# Properties predicted by machine learning for known or invented materials

ML-r²SCAN run on amorphous tungsten-cobalt-boron (34 at.% W, 15 at.% Co and 51 at.% B) (remark: a learned potential made the glass) finished: ρ = 12.6 g/cm³
ML-r²SCAN+rVV10 run on amorphous Zn38Zr24Ga20Sn18 oxide (remark: a learned potential made the glass) finished: ρ = 5.7 g/cm³
ML-r²SCAN+rVV10 run on amorphous antimony-tellurium-selenium (14 at.% Sb, 62 at.% Te and 24 at.% Se) (remark: a learned potential made the glass) finished: ρ = 5.6 g/cm³
ML-r²SCAN+rVV10 run on a-Sr₁₆.₂Ta₁₁.₁Hf₉.₆O₆₃.₁ (remark: a learned potential made the glass) finished: ρ = 6.8 g/cm³
ML-r²SCAN+rVV10 run on amorphous germanium-antimony-tellurium-selenium (17 at.% Ge, 52 at.% Sb, 16 at.% Te and 15 at.% Se) (remark: a learned potential made the glass) finished: ρ = 5.8 g/cm³
ML-r²SCAN+rVV10 run on amorphous As74B19Sn7 oxide (remark: a learned potential made the glass) finished: ρ = 3.9 g/cm³
ML-r²SCAN+rVV10 run on a-Sc₁₇.₃Hf₁₁.₇La₈.₇O₆₂.₃ (remark: a learned potential made the glass) finished: ρ = 6.3 g/cm³
ML-r²SCAN run on niobium-boron amorphous alloy (92 at.% Nb and 8 at.% B) (remark: a learned potential made the glass) finished: ρ = 8.1 g/cm³
ML-r²SCAN+rVV10 run on amorphous Zr54Te22W17Hf7 oxynitride with 32% N (remark: a learned potential made the glass) finished: ρ = 6.2 g/cm³
ML-r²SCAN run on iron-niobium-boron amorphous alloy (76 at.% Fe, 13 at.% Nb and 11 at.% B) (remark: a learned potential made the glass) finished: ρ = 7.7 g/cm³
ML-r²SCAN+rVV10 run on amorphous germanium-arsenic-tellurium-sulfur (38 at.% Ge, 19 at.% As, 31 at.% Te and 12 at.% S) (remark: a learned potential made the glass) finished: ρ = 5.0 g/cm³
ML-r²SCAN+rVV10 run on a-Si₂₈La₇.₉B₃.₅O₃₅.₈N₂₄.₉ (remark: a learned potential made the glass) finished: ρ = 3.6 g/cm³
ML-r²SCAN run on amorphous Fe72Y22B6 (remark: a learned potential made the glass) finished: ρ = 6.3 g/cm³
ML-r²SCAN+rVV10 run on amorphous barium-tellurium-selenium (7 at.% Ba, 39 at.% Te and 54 at.% Se) (remark: a learned potential made the glass) finished: ρ = 5.1 g/cm³
ML-r²SCAN+rVV10 run on a-Ti₁₈.₅Al₁₅.₂Lu₂.₅O₆₃.₇ (remark: a learned potential made the glass) finished: ρ = 4.1 g/cm³
ML-r²SCAN+rVV10 run on a-Te₂₁.₅Bi₈.₃Ti₄.₉O₆₅.₃ (remark: a learned potential made the glass) finished: ρ = 6.1 g/cm³
ML-r²SCAN+rVV10 run on a-Zr₁₆Bi₁₂.₈Si₆.₇O₆₄.₅ (remark: a learned potential made the glass) finished: ρ = 6.2 g/cm³
ML-r²SCAN+rVV10 run on amorphous aluminum-antimony-tellurium (27 at.% Al, 9 at.% Sb and 64 at.% Te) (remark: a learned potential made the glass) finished: ρ = 5.0 g/cm³
ML-r²SCAN+rVV10 run on amorphous Y60Nb36Ti4 oxide (remark: a learned potential made the glass) finished: ρ = 5.1 g/cm³
ML-r²SCAN run on magnesium-silicon-boron amorphous alloy (68 at.% Mg, 13 at.% Si and 19 at.% B) (remark: a learned potential made the glass) finished: ρ = 2.1 g/cm³
ML-r²SCAN+rVV10 run on amorphous germanium-selenium-sulfur (3 at.% Ge, 72 at.% Se and 25 at.% S) (remark: a learned potential made the glass) finished: ρ = 3.7 g/cm³
ML-r²SCAN+rVV10 run on amorphous germanium-antimony-tellurium-sulfur (9 at.% Ge, 44 at.% Sb, 25 at.% Te and 22 at.% S) (remark: a learned potential made the glass) finished: ρ = 5.3 g/cm³
ML-r²SCAN+rVV10 run on amorphous Si42Ba37W13Ge8 oxide (remark: a learned potential made the glass) finished: ρ = 4.4 g/cm³
ML-r²SCAN+rVV10 run on a-Ga₂₃.₇Zn₁₅.₃Hf₃.₄O₅₇.₆ (remark: a learned potential made the glass) finished: ρ = 5.8 g/cm³
ML-r²SCAN+rVV10 run on a-Si₂₃.₉B₁₄O₄₈.₄N₁₃.₇ (remark: a learned potential made the glass) finished: ρ = 2.2 g/cm³
ML-r²SCAN+rVV10 run on a-Si₁₉.₅Y₁₃.₄Al₃.₂O₆₃.₉ (remark: a learned potential made the glass) finished: ρ = 3.6 g/cm³
ML-r²SCAN+rVV10 run on amorphous Si87Mo13 oxynitride with 35% N (remark: a learned potential made the glass) finished: ρ = 3.0 g/cm³
ML-r²SCAN+rVV10 run on a-W₁₃.₉Lu₁₂.₆Hf₄.₃O₆₉.₂ (remark: a learned potential made the glass) finished: ρ = 7.4 g/cm³
ML-r²SCAN+rVV10 run on amorphous niobium-arsenic-selenium (4 at.% Nb, 26 at.% As and 70 at.% Se) (remark: a learned potential made the glass) finished: ρ = 4.4 g/cm³
ML-r²SCAN+rVV10 run on amorphous La79Si13Al8 oxide (remark: a learned potential made the glass) finished: ρ = 5.7 g/cm³
ML-r²SCAN+rVV10 run on a-Si₂₅.₈Ta₆.₅O₆₇.₇ (remark: a learned potential made the glass) finished: ρ = 3.3 g/cm³
ML-r²SCAN+rVV10 run on a-Ge₁₉.₅Sc₁₆.₆O₆₃.₉ (remark: a learned potential made the glass) finished: ρ = 4.2 g/cm³